Estimated by a model fitted to DFT

bixbyite In2O3, interstitial Ni beside S on the O site | ML-estimated HSE06 | binding energy (positive if they attract) (Fermi level at the conduction band's bottom): 0.29 eV